A fitted model's guesses for materials that may not exist (not calculations):

| formula | space group | theory | remark | result |
|---|---|---|---|---|
| monoclinic AlIn₂AgTeSe₄ | Cc, No. 9 | ML-r²SCAN | - | lattice contribution to the thermal conductivity at room temperature (directional average, single isotope per element, r2SCAN + BTE) 1.30 W/(m K) |
| junction between β-Al₁.₅In₀.₂₅Ga₀.₂₅O₃ and β-Ga₀.₇₅Al₁.₂₅O₃, pseudomorphic on β-AlIn₀.₂₅Ga₀.₇₅O₃(−201) | - | an ML model of a dielectric-dependent hybrid+SOC | this method failed a lab check | ΔE_v (β-Al₁.₅In₀.₂₅Ga₀.₂₅O₃ relative to β-Al₁.₂₅Ga₀.₇₅O₃) 0.12 eV |
| KSc3O5 | P-6m2 | ML-r²SCAN | - | ε_s 17.0 |
| P63/mmc Co(0001) on Fm-3m Na2Te(111) | - | ML-r2SCAN+rVV10 with HSE06 band edges | this method failed a lab check | Φ_Bn 0.30 eV |
| orthorhombic lutetium ruthenium oxide Lu₃RuO₇ | Amm2, No. 38 | ML-HSE | - | ε_s 25.2 |
| hexagonal SrAgP(10-10) covered by rhombohedral Ge₄As₂Te₇(0001) | - | ML-r2SCAN+rVV10 with HSE06 band edges | - | ΔE_v (Ge₄As₂Te₇ relative to SrAgP) -0.37 eV |
| orthorhombic V₂C(010) on top of tetragonal ZnGeP₂(110) | - | ML-r2SCAN+rVV10 | this method failed a lab check | work of separation per unit area 3.10 J/m² |
| orthorhombic calcium iron molybdenum oxide CaFeMoO₄(010) surface | Pmc2₁, No. 26 | ML-r2SCAN+U | - | valence band maximum below the vacuum level 4.35 eV |